Surrogate-model predictions for real and hypothetical materials (not calculations):

1. TlAg7Te12 (thallium silver telluride) in P-1, triclinic: ML-r2SCAN+rVV10 formation enthalpy -0.03 eV atom⁻¹
2. In0.8125Al0.1875As/Al0.25Ga0.75P0.6875Sb0.3125 heterojunction, coherently strained to (110)-oriented GaAs: ML-HSE06 + spin-orbit coupling (remark: this method failed a lab check) conduction band discontinuity ΔEc (positive if higher in Al0.25Ga0.75P0.6875Sb0.3125) 0.61 eV
3. CdSbAs in Pna2_1, orthorhombic: ML-DFT (r2SCAN) (remark: without LO-TO splitting) highest optical phonon frequency at Γ 220 1/cm
4. Ba5Mg2Cu3Ge5 (barium magnesium copper germanide) in I4mm, tetragonal: ML-DFT (r2SCAN) formation enthalpy -0.46 eV atom⁻¹
5. film of cubic CsH (100) on tetragonal BaTiO3 (100): ML-r2SCAN+rVV10 with HSE06 band edges valence band discontinuity ΔEv (positive if higher in CsH) 1.17 eV
6. Mg8Co3O11 (magnesium cobalt oxide) in R-3m, rhombohedral: ML-DFT (r2SCAN) shear elastic modulus 114 GPa
7. KCrTe2 (potassium chromium telluride) in Ibam, orthorhombic: ML-r2SCAN+rVV10 effective mass of electrons 0.92 mₑ
8. melt-quenched amorphous Ge7Si11Sb37Se45: ML-DFT (r2SCAN) (remark: a learned potential made the glass) total dielectric constant (electronic + ionic) 19.1
9. LaHfCo4B4 (lanthanum hafnium cobalt boride) in P4/mmm, tetragonal: ML-r2SCAN, quasi-harmonic to first order r²SCAN orientation-averaged coefficient of linear thermal expansion at 300 K 7.1 ×10⁻⁶ K⁻¹
10. MnRuAs (manganese ruthenium arsenide) in P-62m, hexagonal, (10-10) facet: ML-DFT (r2SCAN) workfunction 4.33 eV
11. Ni(111) on TiAl-ended Ti3AlN(001) (antiperovskite structure): ML-r2SCAN+rVV10 (remark: this method failed a lab check) work of interfacial separation per unit area 4.19 J/m2
12. K3Be2PaO6 (potassium beryllium protactinium oxide) in P-3m1, trigonal: ML-DFT (r2SCAN) effective mass of electrons 2.46 mₑ
13. GaAlAs2 (gallium aluminum arsenide) in P-4m2, tetragonal, (1 1 2) facet, from the bulk band edges: ML-hybrid DFT (HSE06) ionization potential (IP) 5.57 eV
14. P6/mmm YSi2(10-11) on Fm-3m NaI(100), fit 3: ML-r2SCAN+rVV10 (remark: this method failed a lab check) interface separation energy 0.33 J/m2
15. V2Ni3Si (vanadium nickel silicide) in I-42m, tetragonal: ML-DFT (r2SCAN) formation enthalpy -0.37 eV atom⁻¹
16. RbAg2CuTe2 (rubidium silver copper telluride) in C2/m, monoclinic, at T = 300 K: ML-r2SCAN+rVV10 lattice thermal conductivity κl in the absence of isotopic disorder 0.45 W/(m·K)
17. amorphous Si29Ge25As5Te41: ML-r2SCAN+D3 (remark: a learned potential made the glass) estimated Eg excluding tail states 1.14 eV
18. CaZrO3 (calcium zirconate) in R3m, rhombohedral: ML-hybrid DFT (HSE06) estimated E_gap 5.53 eV
19. LaC2 on SiGe(110): ML-r2SCAN with HSE06 band edges (remark: this method failed a lab check) n-SBH 0.65 eV
20. Ba2XeO6 in Fm-3m: ML-DFT (r2SCAN) effective mass of electrons 0.89 mₑ
21. monoclinic MoO2 (10-1) contact to monoclinic GeS2 (001): ML-r2SCAN+rVV10 with HSE06 band edges (remark: this method failed a lab check) n-SBH 1.70 eV
22. P4/nmm NaMgAs(101) on P-4m2 InGaSb2(001) [zincblende (100)]: ML-r2SCAN+rVV10 with HSE06 band edges valence band discontinuity ΔEv (positive if higher in NaMgAs) -0.90 eV
23. Au3Cu on AlSb(110): ML-DFT (r2SCAN) interfacial energy 0.18 J/m2
24. Ni-Pd-Be compound NiPdBe4 in Pmmn, orthorhombic, (0 1 2) facet: ML-DFT (r2SCAN) E_surf 2.21 J/m2